Estimated by a model fitted to DFT

ML-predicted r2SCAN+rVV10 run on orthorhombic CuTe(001) on a fcc Co(110) substrate finished: work of interfacial separation = 1.54 J m⁻²
ML-predicted r2SCAN+rVV10 run on I41/amd Sn(101) on P6/mmm LaZn5(10-10) finished: work of interfacial separation = 1.94 J m⁻²
ML-predicted r2SCAN+rVV10 run on cubic LaH₂(111) on a trigonal Li₂ZrF₆(101̄0) substrate (remark: this method failed a lab check: work of separation) finished: work of interfacial separation = 0.42 J m⁻²
ML-predicted r2SCAN+rVV10 run on tetragonal Nb₅Si₃(101) on a M'-GdTaO₄(001) substrate (remark: this method failed a lab check: work of separation) finished: work of interfacial separation = 1.83 J m⁻²